Properties predicted by machine learning for known or invented materials (not simulated directly):

We ran ML-DFT-HSE06 on Mg on In's site in Ag2InAlTe4 (I-4) (remark: further charges may be stable) and found that its acceptor ionization energy (1-/0) is 0.04 eV.

When interstitial lead (Pb_i) diffusion in Pb3RhNd2 (No. 160) (path: the easiest) is calculated with ML-r2SCAN on a learned potential's paths, the migration barrier is 0.27 eV.

When Cd3PuTe2F6 (C2/m) is calculated with ML-r2SCAN+rVV10, the effective mass of holes is 1.27 mₑ.

We ran ML-r2SCAN+rVV10 on AgOsReSi2 (No. 107) and found that its predicted energy gap is 0.00 eV.